Estimates, from a fitted model

For each compound: ML-estimated formation energy [eV/at.]; ML-estimated Debye θ [K]
Mo₀.₉₉V₀.₀₁Se₂, -0.80, 252
SiNCl, -1.35, 410
CdFeSiO₄F, -2.32, 471
LiCuF₃, -2.37, 419
B₅Se₆, -0.24, 243
SnAu3, -0.10, 144
Sc2SiO4F2 (Pnma), -3.81, 632
Fe₂NiMoO₇, -1.71, 422
InSbS₄, -0.40, 210
CdCo, 0.12, 273
europium oxide fluoride, -3.81, 358
scandium(III) bromide, -1.99, 165
NaMnH₃, -0.18, 451
Eu₅Ge₃, -0.81, 202
Sr₃Au₄, -0.72, 153
K₂Pr₄CuO₈, -2.89, 361
K2FePb4Br12, -1.16, 123
Zr₅O₃, -2.27, 439
Y0.21Hf0.79O1.909, -3.87, 466
BeH2SO5, -1.76, 488
C₃Hf₄, -1.03, 417
cupric selenate, -0.82, 341
Sn₇Cu₁₅S₂₁Se₂, -0.41, 281
ScBrF₈, -2.30, 227